Learned estimates of DFT results (not first-principles results)

ordered K2Al1.5Ga1.5Ge4 in Cmce, orthorhombic by ML-r2SCAN -> elastic stiffness C44 29 GPa
DyNi5P2 in P42/mnm, tetragonal by ML-r2SCAN -> phonon contribution to the Helmholtz free energy (T = 298 K) -1 meV/atom
CaNiCuN2 in I-4m2, tetragonal by ML-r2SCAN -> elastic stiffness C12 80 GPa
Gd2WO6 in P212121, orthorhombic, at 300 K by ML-r2SCAN -> heat-capacity-weighted anharmonic phonon linewidth as a percentage of frequency 2.3
Hf4NiAs2S in P-6m2 by ML-r2SCAN -> minimum plasma frequency 1.8 eV
LaTh2Si6 in I41/amd by ML-r2SCAN -> ε″ (interband, 0.75 eV) 57
LiMgCrF6 in P-31c by ML-r2SCAN+U -> CB1–CB2 separation within the CBM spin channel 0.0 eV
MgTi3WO10 in C2, monoclinic by ML-HSE06 -> birefringence Δn 0.17
BaZnFe2Rh7W in F-43m, cubic by ML-r2SCAN -> reflectivity at 633 nm 64 %
Ag(111) on CeO2(111) (fluorite structure) by ML-r2SCAN+rVV10 -> interface distance d_int 2.3 Å
Y3CuPd2 in P4/mmm by ML-r2SCAN -> reflectivity at 450 nm 30 %
Ba2CaAl18Co12 in I4/mmm, tetragonal by ML-r2SCAN -> electronic density of states at the Fermi level N(EF) 0.44 per eV per atom